Sr₂CdF₆ in No. 64 by ML-r²SCAN → energy separation between the two highest valence bands 0.001 eV
Sc₂Hg₂Te in No. 166 by ML-r²SCAN → CIE 1976 lightness 73.0
CdSrS2 in P3m1 by ML-r²SCAN → transverse acoustic velocity 2.11 km/s
DyCd₄B₅O₁₃ in No. 149 by ML-r²SCAN → ωLO,max at Γ 1427 cm-1
C₁₅H₁₄S₂OSe in No. 2 by ML-r2SCAN+rVV10 → gap to the next-higher conduction band 0.10 eV
Ca₃Al₂Te₆ in No. 146, at 300 K by ML-r²SCAN → v_median of heat-carrying phonons 1.42 km/s
Ba2Cu4SnAs3 in P-4m2 by ML-r²SCAN → αs (opaque sample) 49.8 %
RhLaO₃ in No. 167 by ML-HSE → R (below Eg) 0.206
Mn3Al in P4mm by ML-r²SCAN → interband ε2 at 1.5 eV 25.6
WSb₂O₆ in No. 12 by ML-r2SCAN with spin–orbit coupling → r²SCAN energy gap with spin-orbit interaction 1.68 eV
CH3Cl3Po in P21/c by ML-r2SCAN and r2SCAN+rVV10 → optical anisotropy Δn 0.191
Mg₂In₂CuNi₂Ag in No. 160 by ML-r²SCAN → interband ε2 at 5 eV 5.42